# ML estimates for real and hypothetical materials

We ran ML-r²SCAN on MnPtAu2 (I4/mmm) and found that its formation enthalpy is -0.32 eV atom⁻¹.